Estimates, from a fitted model

For each compound: ML-estimated energy gap [eV]; ML-estimated heat of formation [eV/atom]; ML-estimated melting temperature T_m [K]
Ba2CaTe0.96Se0.04O6 | 4.0 -2.69 2292
Cu2TaLaO6 [C2/m, monoclinic] | 2.0 -2.41 1847
GaTe0.8S0.2 | 1.6 -0.59 1078
CoZnSiP3 | 0.9 -0.41 1290
Sb0.2Sn0.8Se | 0.77 -0.38 915
AsPS4 | 2.6 -0.23 636
Ba0.4Cd1.6As3I | 1.4 -0.43 1021
Na0.7K0.3MnSb | 0.76 -0.41 1100
Sm2HfS5 | 1.5 -2.15 1905
V2AgS4 | 0.43 -0.82 1359
PbNa4Se3 | 1.9 -0.99 1102
Sr2.95Ca0.05Be2O5 | 5.8 -3.12 1939
Cd0.7Be0.3GeP2 [I-42d, tetragonal] | 1.9 -0.19 1138
LiTaWO6 | 3.7 -2.60 1615
NaDySi3Se8 | 2.3 -0.95 1052
W3.96Mo0.04Gd2O15 | 4.1 -2.63 1490